Learned estimates of DFT results for possibly hypothetical materials (not simulated directly):

Calculations on layered LiNbO2 (0001) with a tetragonal CsN3 (112) overlayer with ML-r2SCAN+rVV10 with HSE06 band edges yield a ΔE_v (CsN3 relative to LiNbO2) of -3.51 eV.

Calculations on cubic KCl (100) with a cubic TiPtSn (110) overlayer, lattice match 3 with ML-r2SCAN+rVV10 with HSE06 band edges yield a ΔE_v (TiPtSn relative to KCl) of 4.54 eV.

With ML-r2SCAN+rVV10 with HSE06 band edges, we obtain for Pm-3m BaSnO3(100) on F-43m ZnTe(100) a ΔE_v (BaSnO3 relative to ZnTe) of -2.21 eV.

Calculations on P-4m2 InGaAs2(100) [zincblende (110)] on I-42d CuAlS2(110) with ML-r2SCAN+rVV10 with HSE06 band edges yield a ΔE_v (InGaAs2 relative to CuAlS2) of 0.93 eV.

With ML-r2SCAN+rVV10 with HSE06 band edges, we obtain for Fm-3m CdO(100) on R-3m AgInO2(01-12) a ΔE_v (CdO relative to AgInO2) of -0.39 eV.

With ML-r2SCAN+rVV10 with HSE06 band edges, we obtain for cubic BAs (110) with an orthorhombic Sc2Te3 (001) overlayer a ΔE_v (Sc2Te3 relative to BAs) of 0.28 eV.

With ML-r2SCAN+rVV10 with HSE06 band edges, we obtain for I-4 ZnIn2Se4(100) on Pnma YFeO3(001) a ΔE_v (ZnIn2Se4 relative to YFeO3) of 0.86 eV.

Calculations on γ-AgI (110) with a ferroelectric orthorhombic ZrO2 (100) overlayer, lattice match 3 with ML-r2SCAN+rVV10 with HSE06 band edges yield a ΔE_v (ZrO2 relative to AgI) of -2.48 eV.

Calculations on orthorhombic KCuO2 (010) with a cubic CdS (110) overlayer with ML-r2SCAN+rVV10 with HSE06 band edges yield a ΔE_v (CdS relative to KCuO2) of -0.97 eV.

With ML-r2SCAN+rVV10 with HSE06 band edges, we obtain for Pnnm OsSb2(101) on C2/m Al2O3(100) a ΔE_v (OsSb2 relative to Al2O3) of 3.51 eV.

Calculations on rhombohedral RbHoSe2 (0001) with a tetragonal ZnSiAs2 (110) overlayer with ML-r2SCAN+rVV10 with HSE06 band edges (remark: 4f levels left out) yield a ΔE_v (ZnSiAs2 relative to RbHoSe2) of -0.94 eV.

With ML-r2SCAN+rVV10 with HSE06 band edges, we obtain for cation-ordered rock-salt Li3NbO4 (110) with a cubic Mg2Ge (111) overlayer a ΔE_v (Mg2Ge relative to Li3NbO4) of 4.80 eV.

With ML-r2SCAN+rVV10 with HSE06 band edges, we obtain for orthorhombic antiperovskite Ba3GeO (010) with a cubic LiCl (100) overlayer a ΔE_v (LiCl relative to Ba3GeO) of -5.39 eV.

Calculations on GaSe (0001) [P63/mmc] with a hexagonal MoTe2 (0001) overlayer, lattice match 2 with ML-r2SCAN+rVV10 with HSE06 band edges yield a ΔE_v (MoTe2 relative to GaSe) of 0.35 eV.

Calculations on orthorhombic Sr2PdO3 (001) with a rhombohedral InSe (0001) overlayer with ML-r2SCAN+rVV10 with HSE06 band edges yield a ΔE_v (InSe relative to Sr2PdO3) of -0.59 eV.

With ML-r2SCAN+rVV10 with HSE06 band edges, we obtain for P-43m Cu3NbSe4(110) on Fm-3m BaSe(100) a ΔE_v (Cu3NbSe4 relative to BaSe) of 0.25 eV.

With ML-r2SCAN+rVV10 with HSE06 band edges, we obtain for Fm-3m LiCl(100) on Cmcm La3TaO7(001) a ΔE_v (LiCl relative to La3TaO7) of -0.81 eV.

Calculations on Pm-3m TlBr(100) on P-4m2 AlInAs2(001) [zincblende (100)] with ML-r2SCAN+rVV10 with HSE06 band edges yield a ΔE_v (TlBr relative to AlInAs2) of -1.09 eV.

With ML-r2SCAN+rVV10 with HSE06 band edges, we obtain for P4/mmm K2PdCl4(111) on F-43m CdSe(110) a ΔE_v (K2PdCl4 relative to CdSe) of -1.56 eV.

Calculations on cubic Cs2PbCl6 (110) with an orthorhombic PdSe2 (001) overlayer with ML-r2SCAN+rVV10 with HSE06 band edges yield a ΔE_v (PdSe2 relative to Cs2PbCl6) of 2.07 eV.

With ML-r2SCAN+rVV10 with HSE06 band edges, we obtain for I41/amd ScVO4(101) on R-3m NaLuS2(10-14) a ΔE_v (ScVO4 relative to NaLuS2) of -2.68 eV.

Calculations on F-43m BeS(110) on I4/m Ba2CaWO6(112) with ML-r2SCAN+rVV10 with HSE06 band edges yield a ΔE_v (BeS relative to Ba2CaWO6) of 1.67 eV.

With ML-r2SCAN+rVV10 with HSE06 band edges, we obtain for hexagonal WS2 (0001) with a rhombohedral RbTmO2 (10-14) overlayer (remark: 4f levels left out) a ΔE_v (RbTmO2 relative to WS2) of 0.05 eV.

With ML-r2SCAN+rVV10 with HSE06 band edges, we obtain for orthorhombic ScAlN2 (010) [wurtzite (10-10)] with a rhombohedral BaTiO3 (11-20) overlayer a ΔE_v (BaTiO3 relative to ScAlN2) of -2.48 eV.

With ML-r2SCAN+rVV10 with HSE06 band edges, we obtain for P4/nmm SnO(001) on Pnma LaYO3(100) a ΔE_v (SnO relative to LaYO3) of 2.69 eV.

Calculations on cubic BaSnO3 (110) with a β-SiB3 (010) overlayer with ML-r2SCAN+rVV10 with HSE06 band edges yield a ΔE_v (SiB3 relative to BaSnO3) of 2.13 eV.

Calculations on rhombohedral CuAlO2 (01-12) with a cubic PtP2 (100) overlayer with ML-r2SCAN+rVV10 with HSE06 band edges yield a ΔE_v (PtP2 relative to CuAlO2) of 0.62 eV.

Calculations on F-43m CdS(110) on Ia-3 AgSbF6(100) with ML-r2SCAN+rVV10 with HSE06 band edges yield a ΔE_v (CdS relative to AgSbF6) of 1.47 eV.

With ML-r2SCAN+rVV10 with HSE06 band edges, we obtain for anti-Ruddlesden-Popper Ca4P2O (110) with a hexagonal MoSe2 (0001) overlayer a ΔE_v (MoSe2 relative to Ca4P2O) of -0.91 eV.

With ML-r2SCAN+rVV10 with HSE06 band edges, we obtain for I-4 ZnIn2Se4(001) on Immm RbO(001), fit 4 a ΔE_v (ZnIn2Se4 relative to RbO) of -0.88 eV.

Calculations on P63mc GaN(10-10) on I-42d MgSiAs2(001) with ML-r2SCAN+rVV10 with HSE06 band edges yield a ΔE_v (GaN relative to MgSiAs2) of -1.47 eV.

Calculations on Pnma Sr3GeO(100) on I4/mmm Th2N2Te(101) with ML-r2SCAN+rVV10 with HSE06 band edges yield a ΔE_v (Sr3GeO relative to Th2N2Te) of 1.50 eV.